Machine-learning estimates, not calculations

{"compound": "monoclinic ZrO2", "space_group": "P21/c", "system": "1NN complex of a single Ge atom replacing Zr with P on the O sublattice", "method": "estimated HSE06", "remark": "shallow levels aren't counted", "+3/-1 thermodynamic level (from VBM) [eV]": 2.74}
{"compound": "Si", "space_group": "Fd-3m", "system": "diffusing Co interstitials in the -1 charge state, diamond-cubic", "method": "ML-estimated r2SCAN", "long-range migration barrier [eV]": 0.32}
{"compound": "rhombohedral LaAlO3", "system": "single Ni atom replacing La adjacent to one Be atom in an interstitial position", "method": "ML-HSE06", "binding energy (positive if they attract) (between neutral defects) [eV]": 6.16}
{"compound": "cubic InP", "space_group": "F-43m", "system": "nearest-neighbor pair of a Sn atom occupying an In site and Fe at an In site", "method": "surrogate HSE06", "neutral complex dissociation energy [eV]": 0.94}